Approximate values from a learned model (not calculations).

When LiInS2 in R-3m is calculated with ML-DFT-r2SCAN (remark: without LO-TO splitting), the top zone-centre optical mode is 323 cm-1. We ran ML-r2SCAN with HSE06's shift on amorphous Zr17Se83 (remark: a learned potential made the glass; this method failed a lab check) and found that its estimated Tauc bandgap Eg is 1.46 eV. We ran ML-r2SCAN with HSE06 band edges on ZnS (110) covered by LaTe (remark: this method failed a lab check) and found that its Ec − EF at the interface is 0.93 eV. When the zinc beryllium oxide Zn2BeO3 in Cmc2_1 is calculated with ML-DFT-r2SCAN, the electron band mass is 0.34 m_e. When Fm-3m HfN(100) on Immm RbO(011) is calculated with ML-r2SCAN+rVV10 with HSE06 band edges (remark: this method failed a lab check), the Ec − EF at the interface is 2.39 eV. When the (100) face of YRuGa4 intermetallic in Pmma is calculated with ML-DFT-r2SCAN, the specific surface energy is 1.38 J m-2. We ran ML-r2SCAN+rVV10 on the zinc indium aluminum telluride Zn2InAl3Te8 in P1 and found that its rigidity modulus is 20.4 GPa. When the cesium fluoride CsF2 in I4/mmm is calculated with ML-DFT-r2SCAN, the electron band mass is 11.4 m_e.